1. triclinic C1 Hf2 N8 Ti3 (P-1), 300 K: ML-r2SCAN isotopically pure lattice thermal conductivity 4.0 W/(m K)
2. Cd4TeSe3 (R3m): ML-r2SCAN+rVV10 mean lattice thermal conductivity with one isotope of each element at 300 K by the Boltzmann equation in r2SCAN 3.5 W/(m K)
3. Ba3BN3 (P212121): ML-r2SCAN mean lattice thermal conductivity with one isotope of each element at 300 K by the Boltzmann equation in r2SCAN 1.12 W/(m K)
4. Tm3MnGaS7 (P63), at 300 K: ML-r2SCAN isotopically pure lattice thermal conductivity 1.59 W/(m K)
5. orthorhombic Ge1 Mg2 N2 Sb2 Zr1 (Pna21): ML-r2SCAN mean lattice thermal conductivity with one isotope of each element at 300 K by the Boltzmann equation in r2SCAN 5.6 W/(m K)
6. monoclinic Ba1 Hg1 Te2 (Pc), temperature: 300: ML-r2SCAN mean lattice thermal conductivity with one isotope of each element at 300 K by the Boltzmann equation in r2SCAN 0.33 W/(m K)
7. rhombohedral As6 O24 Pt4 Sr1 (R-3), 300 K: ML-r2SCAN isotopically pure lattice thermal conductivity 2.08 W/(m K)
8. monoclinic Ag2 As2 Bi1 Mg1 S3 Se4 (P21/c): ML-r2SCAN mean lattice thermal conductivity with one isotope of each element at 300 K by the Boltzmann equation in r2SCAN 0.55 W/(m K)
9. triclinic Be2 Cd3 Se6 Te4 Zn5 (P-1), 300 K: ML-r2SCAN+rVV10 isotopically pure lattice thermal conductivity 4.5 W/(m K)
10. K6MnSe4 (P63mc), at 300 K: ML-r2SCAN+rVV10 isotopically pure lattice thermal conductivity 0.97 W/(m K)
11. orthorhombic Fe2 O5 Sr2 (Pbca), 300 K: ML-r2SCAN isotopically pure lattice thermal conductivity 2.43 W/(m K)
12. YMnFeO4 (P4122): ML-r2SCAN mean lattice thermal conductivity with one isotope of each element at 300 K by the Boltzmann equation in r2SCAN 5.3 W/(m K)